Properties predicted by machine learning (not simulated directly).

FeCuBr4 in No. 112 / ML-r2SCAN and r2SCAN+rVV10 / ε_∞ 5.12
cubic Mg2GeO4 (111)/orthorhombic Zn2SnO4 (101) [spinel (111)] interface / ML-r2SCAN+rVV10 with HSE06 band edges / hole barrier from Mg2GeO4 into Zn2SnO4 -0.56 eV
Mg4Sr3RaP4O16F4 in No. 15, Mg-site Li, at the chemical potential limit most favorable to the defect / ML-r2SCAN with HSE06 band edges (remark: further charges may be stable) / formation energy (E_F = E_g/2) -0.79 eV
RhNi on amorphous Al2O3 / ML-r²SCAN (remark: a learned potential made the glass; this method failed a lab check) / effective work function of the metal on the dielectric 4.62 eV
Ru9Fe2Te in No. 123 / ML-r²SCAN / formation enthalpy 0.13 eV per atom
tetragonal AlGaAs2 (100) [zincblende (110)] contacted by cubic MgPd (110) / ML-r2SCAN+rVV10 with HSE06 band edges (remark: this method failed a lab check) / Schottky barrier Φ_n 0.89 eV
amorphous In-Sn-Al-O (cation ratio In:Sn:Al = 40:34:26) / ML-r2SCAN+rVV10 (remark: a learned potential made the glass) / formation energy E_f -2.12 eV per atom
PuTl5O6 in No. 12 / ML-HSE06 / ε_∞ 6.38
CsAlSi2BiW2O12 in No. 164 / ML-r2SCAN+rVV10 / formation enthalpy -2.51 eV per atom
AlLa2Si in No. 38 / ML-r²SCAN / predicted E_gap 0.00 eV
Zn2Ba9Si2Sb6P16 in No. 2 / ML-r²SCAN / mean κ_lat at 300 K with no phonon–isotope scattering (r2SCAN phonon BTE) 0.78 W/m-K
shandite SnInCo3S2, S-site Cl, at the chemical potential limit most favorable to the defect / ML-r2SCAN with HSE06 band edges (remark: further charges may be stable) / formation energy (E_F = E_g/2) 1.31 eV
NaFr2Sb in No. 194 / ML-r2SCAN+rVV10 / hole effective mass m_p* 2.13 m_0
ordered In4.5Ga2.5Bi3 in No. 84 / ML-r²SCAN / predicted E_gap 0.00 eV
SnGaCo6 in No. 123 / ML-r2SCAN, quasi-harmonic to first order / r2SCAN-calculated average linear thermal expansivity at T = 300 K 12.4 ×10⁻⁶ K⁻¹
amorphous germanium-phosphorus-selenium (15 at.% Ge, 24 at.% P and 61 at.% Se) / ML-r2SCAN with HSE06's shift (remark: a learned potential made the glass; this method failed a lab check) / predicted Tauc optical gap 1.68 eV